ZrTi2O6 (space group P-31m) | ML-r²SCAN | optical dielectric constant 5.93
Au on a GaN(0001) substrate | ML-r2SCAN with HSE06 band edges (remark: this method failed a lab check) | n-type SBH 1.00 eV
S2O3F2 (space group P-1, no. 2), (0 1 -1) face, from the bulk band edges | ML-HSE06 | ionisation energy 8.48 eV
intermetallic YGaZn4 (space group P-6m2, no. 187), (0001) face | ML-PBEsol | γ_surf 1.23 J/m^2
Ba3C4N2 (space group P21/c) | ML-HSE06 | predicted energy band gap 2.74 eV
Zn2SnTa2O8 (space group C2/c), Zn migration by the interstitial mechanism, charge: 2, path: the easiest | ML-HSE06 on a learned potential's paths | migration barrier 0.74 eV
Se(10-10) grown on SrAu2O4(112) | ML-r2SCAN+rVV10 with HSE06 band edges | valence band discontinuity ΔEv (positive if higher in Se) 1.19 eV
Y6Al6ZnSi6 (space group P-1) | ML-r2SCAN+rVV10 | predicted energy band gap 0.00 eV
intermetallic La4In6Cu7Bi7 (space group Pmmm, no. 47) | ML-r²SCAN | predicted energy band gap 0.00 eV
intermetallic SmAu4Sr2 (space group I4/mmm, no. 139), (1 1 0) face | ML-BEEF-vdW, on RPBE's structures | OH adsorption energy (BEEF-vdW) -1.37 eV
ordered Mg0.75Hg0.25S (space group P-43m, no. 215) | ML-G0W0 with spin-orbit coupling | predicted energy band gap 3.55 eV
NbS2/1L-MoSSe (S side down) | ML-r2SCAN+rVV10 with HSE06 band edges (remark: this method failed a lab check) | n-type SBH 1.55 eV
intermetallic Y6Cu5Ir (space group Cmmm, no. 65) | ML-r²SCAN | predicted energy band gap 0.00 eV
rubidium calcium cadmium fluoride Rb4CaCd3F12 (space group Im-3m, no. 229) | ML-HSE06 | optical dielectric constant 2.16
Au(111)/1L-WSSe (Se side down) | ML-r2SCAN+rVV10 with HSE06 band edges (remark: this method failed a lab check) | n-type SBH 1.15 eV
amorphous Ge18S82 | ML-r2SCAN+D3 (remark: a learned potential made the glass) | formation energy per atom -0.11 eV atom⁻¹
amorphous ZrO2/Ru3Ir interface | ML-r²SCAN (remark: a learned potential made the glass; this method failed a lab check) | effective workfunction Φ_eff 4.55 eV
Ibam SiSe2(010) on F-43m ScNiSb(110), fit 3 | ML-r2SCAN+rVV10 (remark: this method failed a lab check) | work of separation W_sep 0.72 J/m^2
intermetallic Cu6ZnSn (space group Pmm2, no. 25), (1 1 0) face | ML-r²SCAN | γ_surf 1.21 J/m^2
V(110) on BN(110) (zinc blende structure) | ML-r2SCAN+rVV10 (remark: this method failed a lab check) | work of separation W_sep 3.52 J/m^2
intermetallic Sr2NiPd (space group R3m, no. 160), (01-15) face | ML-r2SCAN+rVV10 | work function 2.78 eV
MgS0.5625Se0.1875Te0.25–In0.375Al0.625As heterointerface, (001) orientation, at the in-plane lattice constant of GaSb | ML-HSE06+SOC (remark: this method failed a lab check) | valence band discontinuity ΔEv (positive if higher in MgS0.5625Se0.1875Te0.25) -1.10 eV
amorphous Zr71Ta21Y8 oxide | ML-r2SCAN+rVV10 (remark: a learned potential made the glass) | Young's modulus E 129 GPa
Ti3C2O (space group C2/m), (20-3) surface | ML-r²SCAN | γ_surf 1.75 J/m^2